A fitted model's guesses (not simulated directly):

At the ML-DFT-r2SCAN level, Lu$_2$HgB$_4$S$_6$F$_8$ in P2$_1$ shows a cohesive energy (E$_{coh}$) of 5.1 eV per atom.
According to ML-r2SCAN+rVV10, YZr2Ga2CuN6 in P-1 has a cohesive energy (E$_{coh}$) of 5.8 eV per atom.